Estimated by a model fitted to DFT

HZO [Pc, monoclinic], substitutional Fe impurity at the Zr site complexed with a substitutional W impurity at the Hf site, an ordered alloy / ML-predicted HSE06 (remark: shallow levels aren't counted) / ε(−/2−) − E$_{v}$: 3.87 eV
diamond cubic Si [Fd-3m], interstitial Li next to interstitial Mn / estimated HSE06 (remark: shallow levels aren't counted) / ε(+/0) − E$_{v}$: 0.95 eV
rhombohedral LAO [R$\bar{3}$c, rhombohedral], substitutional B impurity at the Al site complexed with a substitutional Zr impurity at the La site / ML-estimated HSE06 (remark: shallow levels aren't counted) / ε(3+/2+) − E$_{v}$: 0.13 eV
β-Ga2O3 [C2/m], C on O's site next to interstitial Co / ML-predicted HSE06 (remark: shallow levels aren't counted) / ε(5+/2+) − E$_{v}$: 1.65 eV
o-hafnia [Pca2$_{1}$, orthorhombic], substitutional C impurity at the Hf site complexed with a substitutional K impurity at the Hf site / surrogate HSE06 (remark: shallow levels aren't counted) / ε(5−/7−) − E$_{v}$: 5.54 eV
zinc oxide, substitutional Hf impurity at the Zn site complexed with a substitutional Sn impurity at the Zn site / estimated HSE06 (remark: shallow levels aren't counted) / ε(3+/2+) − E$_{v}$: 1.59 eV
4H-silicon carbide [P6$_{3}$mc, hexagonal], substitutional Ga impurity at the C site complexed with a substitutional S impurity at the C site / ML-predicted HSE06 (remark: shallow levels aren't counted) / ε(0/−) − E$_{v}$: 3.05 eV
α-aluminum oxide [R$\bar{3}$c, rhombohedral], substitutional Cl impurity at the O site complexed with a vanadium interstitial / estimated HSE06 (remark: shallow levels aren't counted) / ε(4+/3+) − E$_{v}$: 1.96 eV
alpha-quartz silica [P3$_{2}$21, trigonal], substitutional N impurity at the O site complexed with a native O interstitial / ML-predicted HSE06 (remark: shallow levels aren't counted) / ε(2+/+) − E$_{v}$: 0.43 eV
wurtzite beryllium oxide [P6$_{3}$mc, hexagonal], substitutional Ga impurity at the O site complexed with a substitutional Sb impurity at the Be site / ML-HSE06 (remark: shallow levels aren't counted) / ε(−/2−) − E$_{v}$: 6.92 eV
h-BN [P63/mmc], Ga on N's site next to interstitial B / ML-predicted HSE06 (remark: shallow levels aren't counted) / ε(0/−) − E$_{v}$: 4.03 eV
beta-silicon nitride [P6$_{3}$/m, hexagonal], substitutional C impurity at the N site complexed with a substitutional Ga impurity at the Si site / ML-estimated HSE06 (remark: shallow levels aren't counted) / ε(−/2−) − E$_{v}$: 3.06 eV
zinc-blende SiGe, substitutional C impurity at the Si site complexed with a substitutional Ni impurity at the Si site, an ordered alloy / ML-estimated HSE06 (remark: shallow levels aren't counted) / ε(+/0) − E$_{v}$: 0.04 eV
α-SnO [P4/nmm], Fe on Sn's site next to In on Sn's site / ML-HSE06 (remark: shallow levels aren't counted) / ε(+/0) − E$_{v}$: 0.04 eV
diamond (carbon), As at a substitutional site complexed with a N interstitial / ML-HSE06 (remark: shallow levels aren't counted) / ε(2+/+) − E$_{v}$: 0.45 eV
IGZO [P2/m, monoclinic], substitutional Mg impurity at the In site complexed with a substitutional Ti impurity at the Ga site, an ordered alloy / ML-HSE06 (remark: shallow levels aren't counted) / ε(+/0) − E$_{v}$: 0.15 eV